Machine-learning estimates, not calculations

- Pm-3m TmIn3(100) on Pm-3m TbMg(110): estimated r²SCAN+rVV10 ideal work of separation 1.99 J m-2
- cubic GaN(110) covered by cubic HfN(100): estimated r²SCAN+rVV10 (remark: this method failed a lab check: work of separation) ideal work of separation 2.7 J m-2
- cubic TbNiSb(100) covered by CsCl-type TmTl(110): estimated r²SCAN+rVV10 (remark: this method failed a lab check: work of separation) ideal work of separation 1.97 J m-2
- cubic PtSn₂(110) covered by cubic CoSi(110): estimated r²SCAN+rVV10 ideal work of separation 2.3 J m-2
- P-3m1 Ag2F(10-10) on P63/mmc LaSeF(10-10): estimated r²SCAN+rVV10 (remark: this method failed a lab check: work of separation) ideal work of separation 1.02 J m-2
- Y(0001) on top of Ru-terminated caesium chloride-type RuSi(111): estimated r²SCAN+rVV10 (remark: this method has passed no lab check, and failed one on pairs that react) ideal work of separation 3.92 J m-2
- hexagonal Zr(101̄1) covered by bcc Mo(100): estimated r²SCAN+rVV10 ideal work of separation 5.1 J m-2
- C15 YRh₂(100) covered by fcc Ni(111): estimated r²SCAN+rVV10 ideal work of separation 3.4 J m-2
- orthorhombic YGe₃(001) covered by trigonal ZrTe₂(0001): estimated r²SCAN+rVV10 ideal work of separation 0.63 J m-2
- orthorhombic AlInN₂(100) [wurtzite (11-20)] covered by fcc Au(111): estimated r²SCAN+rVV10 (remark: this method failed a lab check: work of separation) ideal work of separation 1.64 J m-2
- P63/mmc Zr(10-10) on Pm-3n Mo3Ge(100): estimated r²SCAN+rVV10 ideal work of separation 4.83 J m-2
- double perovskite Ca₃WO₆(010) covered by orthorhombic BaCu₂Se₂(100): estimated r²SCAN+rVV10 ideal work of separation 1.23 J m-2